Wherever a method is named below, the value is a machine-learned estimate of what it would give, not a calculation or measurement. Some random noise has been added.

System: bulk 2H-MoS2 with Nb at a site normally held by Mo sitting right next to a single Na interstitial; functional: estimated HSE06; neutral-pair binding energy (positive when the pair is more stable than its separate neutral parts): 1.3 eV.
For the neutral complex binding energy for the 1NN complex of the Au_Zn substitutional defect with N at a site normally held by O in ZnO, the estimated HSE06 value is about 0.9 eV.
Using estimated HSE06, we find that the defect-pair binding energy for the C-on-Sr substitution as a nearest neighbour of substitutional Se on the O site in SrTiO3 (remark: all defects neutral) is 1.1 eV.
In the estimated HSE06 description of one Cl atom in place of a host O atom in the first coordination shell of Si at a site normally held by O in Cu2O (Pn-3m), the binding energy (cost of moving the two defects far apart, all species neutral) is about 2.4 eV.
The defect-pair binding energy that estimated HSE06 assigns to a pair of adjacent defects in AlN (P63mc) comprising a single vanadium interstitial and one Cr atom in place of a host Al atom (remark: all defects neutral) is 2.4 eV.
The estimated HSE06 value of the pairing energy (isolated neutral defects minus neutral pair, positive if bound) for a single Si atom replacing Se next to the Na_i defect in WSe2 (P63/mmc) is 1.0 eV.
The estimated HSE06 data give the pair binding strength (energy by which the neutral pair lies below its separate neutral constituents) for an extra Na atom on the monolayer immediately neighbouring As on the Se sublattice in monolayer WSe2 as 2.2 eV.
According to estimated HSE06, the neutral-pair binding energy for one S atom in place of a host O atom next to C occupying one Al site in θ-Al2O3 equals 0.04 eV.
If estimated HSE06 is used for a defect pair in α-Al2O3 with Br occupying one O site next to the V_O defect, the resulting defect binding energy (pair and separate parts all uncharged, positive means bound) is about 0.5 eV.
Evaluating the binding energy (drop in energy from two distant neutral defects to one neutral pair) for the C_O substitutional defect and the Hf interstitial in adjacent positions in the rutile GeO2 lattice with estimated HSE06 gives 4.3 eV.
In estimated HSE06, the pair stabilization energy (energy saved by combining two neutral defects into a neutral complex) associated with bulk hexagonal BN containing a single Pt atom replacing B and In on the B sublattice as nearest neighbours is 1.29 eV.
The estimated HSE06 result for the neutral complex binding energy of an empty Si lattice site and the Ba-on-Si substitution in adjacent positions in the HfSiO4 lattice is 1.0 eV.
The estimated HSE06 prediction for the pair binding energy (neutral charge states, negative if unbound) of the Al_Ge substitutional defect adjacent to the Se-on-O substitution in quartz-type GeO2 is 0.88 eV.
